formula & space group & system & method & remark & result \\
\hline
orthorhombic CuTe(001)/rhombohedral RbHoS$_2$(10$\bar{1}$4) Schottky contact & - & - & ML-r2SCAN+rVV10 with HSE06 band edges & this method failed a lab check; 4f levels left out & electron barrier 2.5 eV \\
cubic Cu$_3$Au(111)/hexagonal BN(0001) Schottky contact & - & - & ML-r2SCAN+rVV10 with HSE06 band edges & this method failed a lab check & electron barrier 3.1 eV \\
cubic Mn & I$\bar{4}$3m, #217 & As at infinite dilution & ML-r2SCAN meta-GGA & - & heat of solution from its element -0.7 eV \\
amorphous SiHfO$_x$N$_y$ (Si:Hf = 52:48, O:N = 50:50) & - & - & ML-r2SCAN meta-GGA & a learned potential made the glass & static dielectric constant 14 \\
rhombohedral P$_3$AlSe$_6$ & R3m, #160 & at 300 K & ML-r2SCAN+rVV10 & - & isotopically pure lattice thermal conductivity 2.0 W/(m K) \\
orthorhombic Ac$_3$CuGa$_2$ & Pnma, #62 & - & ML-r2SCAN meta-GGA & - & bulk modulus 41 GPa \\
monoclinic SrSi(PO$_4$)$_2$(001) slab & C2/m, #12 & from the bulk band edges & ML-r2SCAN meta-GGA & - & ionization energy 4.4 eV \\
amorphous Si47Ca44B9 oxide & - & - & ML-r2SCAN with HSE06's shift & a learned potential made the glass; this method failed a lab check & predicted Tauc gap 6.4 eV \\